K6Zn2O in P-62c
functional: ML-HSE
predicted bandgap energy: 0.00 eV

CdHg₂SeTe₂ in No. 36, interstitial H atom
functional: an ML model of the study of a defect (r²SCAN+rVV10, against HSE06's band edges)
remark: further charges may be stable
defect formation energy at mid-gap under the most favorable growth conditions: 1.12 eV

AlLaO₅Sr₂ in No. 5
functional: ML-HSE
predicted bandgap energy: 5.42 eV

AsF₃₂H₁₆P₇Sr₄(310) surface in No. 15
functional: ML-r²SCAN+rVV10
ionisation energy: 6.82 eV